# Output of a DFT surrogate

Zn₅Al₄GeO₁₃ (C2/c), at 300 K; ML-r²SCAN; phonon frequency at which cumulative κ_lat reaches 90% of the total: 156 cm⁻¹
Co2In3 (P-3m1); ML-r²SCAN; speed of sound (transverse waves): 2.48 km/s
CoAl(110)–NaTaO₃(001) interface; ML-r²SCAN+rVV10; equilibrium interfacial distance d0: 1.50 Å
Au₂Ni₇Mn₂Y (P1̄); ML-r²SCAN; intensity reflection coefficient at 633 nm: 59.7 %
S₈H₁₁BF₄N₆O₂ (P1̄); ML-r²SCAN+SOC; hole-band spin splitting: 0.00 meV
GaAs(001) contacted by NbZn₃; ML-r²SCAN with HSE06 band edges (remark: this method failed a lab check); p-SBH: 0.61 eV
CuAgB₂S₄ (I4̄), Sᵢ defect, in the growth that favours it most; ML-r²SCAN with HSE06 band edges (remark: further charges may be stable); defect formation energy of the +2 charge state for EF at the valence band edge: 2.34 eV
TaVSi₂Ru₂Pt₂ (C2/m); ML-r²SCAN; Im ε_inter at ħω = 1.25 eV: 28.8
TiHfSiP₄ (P4₁22); ML-r²SCAN; total magnetic moment per atom: 0.000 μB/atom
Y2Pd6Ge (P-3m1); ML-r²SCAN; intensity reflection coefficient at 650 nm: 53.3 %
SnNi₂S₃ (P3̄m1); ML-r²SCAN; d ln μ/d ln V of the magnetic moment μ: 1.11
Eu₂Mg₃Si₄O₁₄ (C2/c); ML-r²SCAN+U shifted to the HSE06 gap; estimated offset of the absorption onset above the band gap: 0.010 eV
Cu₂Ca₂Te₃ (011̄2) (P3̄m1); ML-r²SCAN; energy of occupied surface states above the valence band maximum: 0.174 eV
Mo₅AlV₄ (P4/mmm); ML-r²SCAN; unscreened Drude plasma energy: 5.18 eV
AlLa₇ (Fm3̄m); ML-r²SCAN; Im ε_inter at ħω = 5 eV: 3.81
RhTbGe (Pnma); ML-r²SCAN; density of states at the Fermi level: 0.431 per eV per atom
Na3Ag3Sb2Te8 (P1); ML-r²SCAN+rVV10; 11 component of the elastic stiffness tensor in Voigt notation: 29 GPa
BeTeMo₄S₁₂ (Cc); ML-r²SCAN; volume per atom: 21.8 Å^3/atom
YI₃ (P3̄1m), at 300 K; ML-r²SCAN+rVV10; median τ of heat-carrying phonons: 10.7 ps
Sc₆Zr₄Sr₂₅Ge₅ (P1); ML-r²SCAN; 11 component of the elastic stiffness tensor in Voigt notation: 45 GPa
CdMgSb (Pnma); ML-r²SCAN+D4; total magnetic moment per atom: 0.000 μB/atom
C₆H₁₆AuAlF₄N₄ (C2/c); ML-r²SCAN+rVV10; crystallographic density Dx: 2.60 g/cm³
NH₄In₄IBr₄ (Cm); ML-r²SCAN+rVV10; tensile modulus: 19.5 GPa
Cd(OH)F (Pmma); ML-r²SCAN+rVV10; estimated band gap volume deformation potential: -1.11 eV